Estimated by a model fitted to DFT

surrogate r2SCAN+rVV10 gives Sr(111) deposited on FeSi-structured CoSi(001) (remark: this method has passed no lab check, and failed one on pairs that react) an ideal work of separation of 2.07 J m-2. surrogate r2SCAN+rVV10 gives the MoO$_{3}$(100) [Pnma]/BiCuS$_{2}$(100) [Pnma] interface an ideal work of separation of 0.47 J m-2. surrogate r2SCAN+rVV10 gives the NbSe$_{3}$(001) [P2$_{1}$/m]/CdCN$_{2}$(01$\bar{1}$2) [R$\bar{3}$m] interface (remark: this method failed a lab check: work of separation) an ideal work of separation of 0.56 J m-2. surrogate r2SCAN+rVV10 predicts that the Ru(10$\bar{1}$0) [P6$_{3}$/mmc]/BiAlO$_{3}$(11$\bar{2}$0) [R3c] interface (remark: this method failed a lab check: work of separation) has an ideal work of separation of 2.27 J m-2. surrogate r2SCAN+rVV10 gives the LiZn(100) [Fd$\bar{3}$m]/MnPt(001) [P4/mmm] interface an ideal work of separation of 2.73 J m-2. surrogate r2SCAN+rVV10 predicts that the NdSe(100) [Fm$\bar{3}$m]/Sn(101) [I4$_{1}$/amd] interface has an ideal work of separation of 1.16 J m-2. surrogate r2SCAN+rVV10 gives the Pd(111) [Fm$\bar{3}$m]/MgAu(111) [Pm$\bar{3}$m] interface an ideal work of separation of 2.96 J m-2. surrogate r2SCAN+rVV10 gives Fm-3m KCl(100) on Fm-3m Xe(110) an ideal work of separation of 0.1 J m-2. surrogate r2SCAN+rVV10 gives the Hf(0001) [P6$_{3}$/mmc]/LaGaO$_{3}$(100) [Pnma] interface (remark: this method failed a lab check: work of separation) an ideal work of separation of 3.52 J m-2. surrogate r2SCAN+rVV10 gives the NbSe$_{2}$(0001) [P6$_{3}$/mmc]/GeO$_{2}$(110) [P4$_{2}$/mnm] interface (remark: this method failed a lab check: work of separation) an ideal work of separation of 0.32 J m-2. surrogate r2SCAN+rVV10 predicts that the Ba$_{3}$SnO(100) [Pm$\bar{3}$m]/Re(10$\bar{1}$0) [P6$_{3}$/mmc] interface has an ideal work of separation of 2.11 J m-2. surrogate r2SCAN+rVV10 predicts that V(110) on CaSnO3(001) (orthorhombic perovskite structure) (remark: this method failed a lab check: a work of adhesion's change between two substrates) has an ideal work of separation of 4.47 J m-2. surrogate r2SCAN+rVV10 gives the TlBr(110) [Pm$\bar{3}$m]/SiO$_{2}$(110) [I$\bar{4}$2d] interface an ideal work of separation of 1 J m-2. surrogate r2SCAN+rVV10 gives the InTaO$_{4}$(110) [P2/c]/GdAlO$_{3}$(100) [Pnma] interface an ideal work of separation of 2.49 J m-2. surrogate r2SCAN+rVV10 predicts that the Zn(10$\bar{1}$0) [P6$_{3}$/mmc]/Ru(0001) [P6$_{3}$/mmc] interface has an ideal work of separation of 4.05 J m-2. surrogate r2SCAN+rVV10 gives the Pd$_{3}$Sn(100) [Pm$\bar{3}$m]/BiOBr(001) [P4/nmm] interface (remark: this method failed a lab check: work of separation) an ideal work of separation of 0.81 J m-2.